{"compound": "W₃Ba gate electrode on HfSiO₄", "method": "ML-DFT-r2SCAN", "remark": "a learned potential made the glass", "unrelaxed work of separation [J m⁻²]": 1.86}
{"compound": "CaTc gate electrode on Al₂O₃", "method": "ML-DFT-r2SCAN", "remark": "a learned potential made the glass", "unrelaxed work of separation [J m⁻²]": 2.38}
{"compound": "crystalline WZrN₂ gate electrode on ZrO₂", "method": "ML-DFT-r2SCAN", "remark": "a learned potential made the glass", "unrelaxed work of separation [J m⁻²]": 1.66}
{"compound": "largely disordered AuTi gate electrode on ZrO₂, with 4.5 interfacial O atoms per nm²", "method": "ML-DFT-r2SCAN", "remark": "a learned potential made the glass", "unrelaxed work of separation [J m⁻²]": 3.79}
{"compound": "Ir₃Nb gate electrode on Al₂O₃", "method": "ML-DFT-r2SCAN", "remark": "a learned potential made the glass", "unrelaxed work of separation [J m⁻²]": 2.03}
{"compound": "NiZn on amorphous HfO2", "method": "ML-DFT-r2SCAN", "remark": "a learned potential made the glass", "unrelaxed work of separation [J m⁻²]": 1.23}
{"compound": "crystalline Ti₃HfC₄ gate electrode on ZrO₂", "method": "ML-DFT-r2SCAN", "remark": "a learned potential made the glass", "unrelaxed work of separation [J m⁻²]": 1.99}
{"compound": "largely disordered Zn₃Sr gate electrode on Al₂O₃, with 7 interfacial O atoms per nm²", "method": "ML-DFT-r2SCAN", "remark": "a learned potential made the glass", "unrelaxed work of separation [J m⁻²]": 2.57}
{"compound": "RhTi on amorphous HfSiO4", "method": "ML-DFT-r2SCAN", "remark": "a learned potential made the glass", "unrelaxed work of separation [J m⁻²]": 2.07}
{"compound": "Cr₃Ti gate electrode on ZrO₂", "method": "ML-DFT-r2SCAN", "remark": "a learned potential made the glass", "unrelaxed work of separation [J m⁻²]": 3.68}
{"compound": "crystalline Ti₃Nb gate electrode on Al₂O₃, with 7 interfacial O atoms per nm²", "method": "ML-DFT-r2SCAN", "remark": "a learned potential made the glass", "unrelaxed work of separation [J m⁻²]": 2.31}
{"compound": "RuTi on amorphous Al2O3 with 4.5 O/nm² between them", "method": "ML-DFT-r2SCAN", "remark": "a learned potential made the glass", "unrelaxed work of separation [J m⁻²]": 3.06}
{"compound": "crystalline Ta₃WC₄ gate electrode on ZrO₂", "method": "ML-DFT-r2SCAN", "remark": "a learned potential made the glass", "unrelaxed work of separation [J m⁻²]": 2.03}
{"compound": "crystalline Sr gate electrode on HfSiO₄", "method": "ML-DFT-r2SCAN", "remark": "a learned potential made the glass", "unrelaxed work of separation [J m⁻²]": 2.78}
{"compound": "largely disordered NbPd gate electrode on HfO₂", "method": "ML-DFT-r2SCAN", "remark": "a learned potential made the glass", "unrelaxed work of separation [J m⁻²]": 2.99}
{"compound": "TaZr gate electrode on Al₂O₃, with 2 interfacial O atoms per nm²", "method": "ML-DFT-r2SCAN", "remark": "a learned potential made the glass", "unrelaxed work of separation [J m⁻²]": 3.20}
{"compound": "Al₃Ta gate electrode on SiO₂", "method": "ML-DFT-r2SCAN", "remark": "a learned potential made the glass", "unrelaxed work of separation [J m⁻²]": 0.75}
{"compound": "Pt3Tl on amorphous ZrO2", "method": "ML-DFT-r2SCAN", "remark": "a learned potential made the glass", "unrelaxed work of separation [J m⁻²]": 0.80}
{"compound": "crystalline Hf₃AlC₄ gate electrode on ZrO₂", "method": "ML-DFT-r2SCAN", "remark": "a learned potential made the glass", "unrelaxed work of separation [J m⁻²]": 3.82}
{"compound": "Nb₃La gate electrode on HfO₂", "method": "ML-DFT-r2SCAN", "remark": "a learned potential made the glass", "unrelaxed work of separation [J m⁻²]": 2.66}
{"compound": "Ca₃Pb gate electrode on HfO₂", "method": "ML-DFT-r2SCAN", "remark": "a learned potential made the glass", "unrelaxed work of separation [J m⁻²]": 2.74}
{"compound": "AgSc gate electrode on HfO₂", "method": "ML-DFT-r2SCAN", "remark": "a learned potential made the glass", "unrelaxed work of separation [J m⁻²]": 3.36}
{"compound": "Mg₃Pt gate electrode on HfO₂", "method": "ML-DFT-r2SCAN", "remark": "a learned potential made the glass", "unrelaxed work of separation [J m⁻²]": 2.01}
{"compound": "Cd₃Y gate electrode on ZrO₂", "method": "ML-DFT-r2SCAN", "remark": "a learned potential made the glass", "unrelaxed work of separation [J m⁻²]": 2.19}
{"compound": "CaAu on amorphous HfO2", "method": "ML-DFT-r2SCAN", "remark": "a learned potential made the glass", "unrelaxed work of separation [J m⁻²]": 2.32}
{"compound": "crystalline ZrOs gate electrode on ZrO₂", "method": "ML-DFT-r2SCAN", "remark": "a learned potential made the glass", "unrelaxed work of separation [J m⁻²]": 4.23}
{"compound": "largely disordered Nb₃Ba gate electrode on Al₂O₃", "method": "ML-DFT-r2SCAN", "remark": "a learned potential made the glass", "unrelaxed work of separation [J m⁻²]": 2.94}
{"compound": "Mo3Ni on amorphous SiO2", "method": "ML-DFT-r2SCAN", "remark": "a learned potential made the glass", "unrelaxed work of separation [J m⁻²]": 1.40}
{"compound": "crystalline TiMoN₂ gate electrode on ZrO₂", "method": "ML-DFT-r2SCAN", "remark": "a learned potential made the glass", "unrelaxed work of separation [J m⁻²]": 2.15}
{"compound": "crystalline Ta₃Zr gate electrode on HfO₂", "method": "ML-DFT-r2SCAN", "remark": "a learned potential made the glass", "unrelaxed work of separation [J m⁻²]": 3.39}
{"compound": "V3Mo on amorphous Al2O3", "method": "ML-DFT-r2SCAN", "remark": "a learned potential made the glass", "unrelaxed work of separation [J m⁻²]": 2.87}
{"compound": "Fe₃Ta gate electrode on Al₂O₃", "method": "ML-DFT-r2SCAN", "remark": "a learned potential made the glass", "unrelaxed work of separation [J m⁻²]": 2.49}